Approximate values from a learned model for real and hypothetical materials

| Formula | Symmetry | Case | Theory | Remark | Result |
|---|---|---|---|---|---|
| GePaTa₆Zn₃ | P6/mmm, hexagonal | - | ML-r2SCAN | - | predicted E_gap 0.00 eV |
| P₂SZn₂ | I-4m2, tetragonal | (114) facet, from the bulk band edges | ML-r2SCAN | - | ionisation energy 5.48 eV |
| film of NiP on H-terminated diamond(111) | - | - | ML-r2SCAN with HSE06 band edges | this method failed a lab check | Ec − EF at the interface 4.84 eV |
| AgAlS₂ (silver thioaluminate) | R-3m, rhombohedral | single Ag ↔ Al site swap, charge: 0 | ML-r2SCAN | - | antisite pair formation energy (nearby sites) 3.29 eV |